Estimates for ideal, clean interfaces

Compound & Functional & Work of separation [J/m²] \\
\hline
YPd₃ (111) (Pm3̄m)/YbHg (110) (Pm3̄m) interface & ML-estimated r²SCAN+rVV10 & 2.7 \\
AuSn (101̄1) (P6₃/mmc)/TaNi₃ (010) (Pmmn) interface & ML-estimated r²SCAN+rVV10 & 3.6 \\